Learned estimates of DFT results for materials that may not exist:

| compound | symmetry | case | theory | ΔEf [eV] |
|---|---|---|---|---|
| Pu₇ZrNi₇Mo₆S₂₂ | #1 | neutral sulfur monovacancy (VS), S-rich growth conditions | ML-r²SCAN | 3.47 |
| Cu2Tl | Pnma | neutral Cu vacancy, Cu-rich | ML-r²SCAN | -0.12 |
| B₂GeO₅ | #14 | neutral oxygen monovacancy (VO), O-rich growth conditions | ML-r²SCAN | 3.84 |
| Na₄Ti₂CuPdO₈ | #25 | neutral oxygen monovacancy (VO), O-rich growth conditions | ML-r²SCAN | 2.84 |
| AgSr₁₅Ir₈Ta₈O₄₈ | #1 | neutral oxygen monovacancy (VO), O-rich growth conditions | ML-r²SCAN | 3.78 |
| Na₃VSe₄ | #122 | neutral selenium monovacancy (v_Se), Se-rich growth conditions | ML-r2SCAN+rVV10 | 2.48 |
| Sc2VTe5 | C2/m | neutral Sc vacancy, Sc-rich | ML-r²SCAN | 4.75 |
| TiBi2Pt | Cmcm | neutral Bi vacancy, Bi-rich | ML-r²SCAN | 0.79 |
| HgCd3Te4 | Pmn21 | neutral Cd vacancy, Cd-rich | ML-r2SCAN+rVV10 | 2.46 |
| LaIr₂Al₂ | #129 | neutral lanthanum monovacancy (VLa), La-rich growth conditions | ML-r²SCAN | 4.59 |
| VCoAu₂ | #123 | neutral cobalt monovacancy (v_Co), Co-rich growth conditions | ML-r²SCAN | 0.72 |
| Li4Ag5CuMg4In10Te24 | P1 | neutral Ag vacancy, Ag-rich | ML-r2SCAN+rVV10 | 0.73 |
| Rb₃GaO₃ | #12 | neutral rubidium monovacancy (VRb), Rb-rich growth conditions | ML-r²SCAN | 3.17 |
| NaCrS2 | R-3m | neutral S vacancy, S-rich | ML-r²SCAN | 3.55 |
| CaSi3Se7 | Pnma | neutral Ca vacancy, Ca-rich | ML-r2SCAN+U | 6.07 |
| Zr₃Mn₂In | #123 | neutral indium monovacancy (VIn), In-rich growth conditions | ML-r²SCAN | 2.25 |
| Y₅AgSn₂Ir₃Pd₃ | #139 | neutral yttrium monovacancy (VY), Y-rich growth conditions | ML-r²SCAN | 3.36 |
| Y₂CuPt₃O₄ | #115 | neutral oxygen monovacancy (VO), O-rich growth conditions | ML-r²SCAN | 3.14 |
| La₂Te₃O₁₂ | #15 | neutral oxygen monovacancy (VO), O-rich growth conditions | ML-HSE06 | 1.61 |
| Li₃V₄O₁₂ | #1 | neutral lithium monovacancy (v_Li), Li-rich growth conditions | ML-r²SCAN | 4.87 |
| YCo₂Si₂ | #139 | neutral silicon monovacancy (VSi), Si-rich growth conditions | ML-r²SCAN | 3.75 |
| HgCd₇Zn₈Se₈S₈ | #1 | neutral zinc monovacancy (VZn), Zn-rich growth conditions | ML-r²SCAN | 3.52 |
| YGe₃N₃ | #5 | neutral nitrogen monovacancy (VN), N-rich growth conditions | ML-r²SCAN | 1.73 |
| Sr₂Bi₂Te₅ | #62 | neutral tellurium monovacancy (VTe), Te-rich growth conditions | ML-r2SCAN+rVV10 | 1.75 |
| Li₄RhH₅ | #139 | neutral rhodium monovacancy (VRh), Rh-rich growth conditions | ML-r²SCAN | 1.80 |
| magnesium tetraborate | #178 | neutral boron monovacancy (VB), B-rich growth conditions | ML-r²SCAN | 10.09 |
| Y₁₅V₈WO₄₄ | #7 | neutral oxygen monovacancy (v_O), O-rich growth conditions | ML-r2SCAN+U | 4.46 |
| Ti₂CuIn | #123 | neutral titanium monovacancy (VTi), Ti-rich growth conditions | ML-r2SCAN+rVV10 | 1.89 |
| Ba5Pd4S | P-4m2 | neutral S vacancy, S-rich | ML-r²SCAN | 4.24 |
| BaTiN2 | P4/nmm | neutral N vacancy, N-rich | ML-r²SCAN | 2.98 |
| calcium metasilicate | #15 | neutral oxygen monovacancy (VO), O-rich growth conditions | ML-r²SCAN | 5.59 |
| PbCoHBP₂O₉ | #2 | neutral oxygen monovacancy (VO), O-rich growth conditions | ML-r2SCAN+U | 4.63 |